Predictions of a model fitted to DFT for possibly hypothetical materials:

We ran ML-HSE on ScBiSr2O6 in No. 148 and found that its electronic permittivity is 4.10.
When ordered LiIn0.5Al0.5Se2 in No. 82 is calculated with ML-r²SCAN, the electronic permittivity by r2SCAN is 4.95.
When AlTlMnSe4 in No. 82 is calculated with ML-r2SCAN+rVV10 and HSE06, the electronic permittivity is 6.75.
We ran ML-r²SCAN on SrBe2O3 in No. 131 and found that its electronic permittivity by r2SCAN is 3.25.
We ran ML-r²SCAN on KBa8Li7Sb8 in R-3 and found that its electronic permittivity by r2SCAN is 8.3.
When CrNa2BaO5 in No. 9 is calculated with ML-r²SCAN, the electronic permittivity by r2SCAN is 3.24.
We ran ML-r2SCANh on Zn4BaGe5Sb4As6 in No. 82 and found that its electronic permittivity is 14.2.
We ran ML-r²SCAN on SiS3 in No. 5 and found that its electronic permittivity by r2SCAN is 4.54.
We ran ML-r²SCAN on NaNpTe2O8 in P-1 and found that its electronic permittivity by r2SCAN is 4.53.
When SnMnC2O6 in No. 148 is calculated with ML-HSE, the electronic permittivity is 3.30.
We ran ML-r²SCAN on Sc5La3GeO14 in No. 143 and found that its electronic permittivity is 4.43.
When CoCa3NaO6 in No. 5 is calculated with ML-r2SCANh, the electronic permittivity is 4.86.
We ran ML-HSE06, on the structure from r2SCAN+U on LaInO3 in Imma and found that its electronic permittivity is 4.23.
We ran ML-HSE on Rb6ZrGe3Br14 in P21/c and found that its electronic permittivity is 3.63.
We ran ML-r²SCAN on Mo3Nb8RhO32 in No. 1 and found that its electronic permittivity by r2SCAN is 6.02.
When NiLi2O2 in No. 164 is calculated with ML-HSE, the electronic permittivity is 3.53.
When Sn2P2Te6 in No. 14 is calculated with ML-HSE, the electronic permittivity is 13.7.
When RaBi2HfO6 in R3 is calculated with ML-r²SCAN, the electronic permittivity is 5.05.
We ran ML-r2SCAN and r2SCAN+rVV10 on C10H12Dy2O14 in No. 2 and found that its electronic permittivity is 2.66.
When In4VNb3O16 in No. 88 is calculated with ML-r²SCAN, the electronic permittivity is 5.76.
When NaTlSe3 in No. 36 is calculated with ML-r²SCAN, the electronic permittivity by r2SCAN is 8.6.
We ran ML-HSE on ordered Cd0.4Zn0.6O in No. 36 and found that its electronic permittivity is 4.30.
When Zn2CdCaS4 in No. 121 is calculated with ML-r²SCAN, the electronic permittivity by r2SCAN is 4.98.
We ran ML-HSE on CdCuPt3O8 in P63 and found that its electronic permittivity is 5.79.
We ran ML-HSE on Li6ZnS4 in P63mc and found that its electronic permittivity is 3.88.
We ran ML-r²SCAN on MgZn3Cd6Ni2O12 in I-42m and found that its electronic permittivity by r2SCAN is 5.35.
When Mg4Ti8Co6O29 in P-1 is calculated with ML-r2SCAN+U and HSE06, the electronic permittivity is 4.96.
When PtGe2Se6 in No. 12 is calculated with ML-HSE, the electronic permittivity is 10.8.
We ran ML-r2SCAN and r2SCAN+rVV10 on HfNI in P-421m and found that its electronic permittivity is 5.89.
When TlRb2As in No. 11 is calculated with ML-HSE, the electronic permittivity is 7.26.
When RuSr3NaO6 in No. 167 is calculated with ML-HSE, the electronic permittivity is 4.20.
When TlMnIO6 in P312 is calculated with ML-r²SCAN, the electronic permittivity is 4.84.